Q: What does ML-PBEsol+U give for O3TlY (P-3c1)?
A: The static dielectric constant is 19.0.

Q: What does ML-r2SCAN+rVV10 give for C13H5Cl4N2S (P-1)?
A: The mean electron effective mass is 4.4 electron masses.

Task: estimate the ML-r2SCAN+U result for K2MnF6 (Fm-3m) (remark: without LO-TO splitting).
Answer: highest zone-center phonon frequency 642 cm⁻¹

Task: estimate the ML-r2SCAN+rVV10 result for LiGa(111) [Fd-3m] covered by Si3Ge(112) [P-4m2] [diamond structure (110)] (remark: this method failed a lab check).
Answer: work of separation 1.53 J/m²